Values estimated by a neural network for possibly hypothetical materials (not simulated directly).

When La4Y2Mg2Se11 [P-1] is calculated with ML-r2SCAN+rVV10, the estimated energy band gap is 1.66 eV.
We ran ML-r2SCAN+rVV10 on amorphous Hf0.51B0.49O1.276N0.319 (remark: a learned potential made the glass) and found that its density (d) is 6.60 g/cm³.
We ran ML-r2SCAN+rVV10 with HSE06 band edges on P4/mmm MnPd(110)/Pmn21 Cu2CdSiSe4(010), coincidence cell 4 (remark: this method failed a lab check) and found that its φ_Bn is 0.51 eV.
We ran ML-r2SCAN on SrCu2 [P6/mmm, No. 191] and found that its average linear thermal expansion coefficient at room temperature is 16.6 10⁻⁶/K.
When CaAgIn5 [P4/mmm, No. 123] is calculated with ML-r2SCAN, the Drude plasma energy ħΩ_p is 6.34 eV.
We ran ML-r2SCAN on an Y3Si5/cadmium telluride (001) Schottky contact and found that its interfacial energy per unit area (γ_int) is -0.09 J/m^2.
We ran ML-r2SCAN+rVV10 on TlC5O3NH4S [C2, No. 5] (remark: without LO-TO splitting) and found that its highest Γ-point phonon frequency is 3381 1/cm.
When AgSn(SO4)2 [R-3, No. 148] is calculated with ML-HSE06, the estimated energy band gap is 1.05 eV.